Machine-learning estimates, not calculations

According to ML-HSE06, the nearest-neighbour configuration of a single Na atom replacing Hf and the Na_Hf substitutional defect in polar orthorhombic HfO2 has a stabilization energy of the pair in Na_Hf(-1) + Na_Hf(0) → Na_Hf–Na_Hf(-1) of 1.23 eV.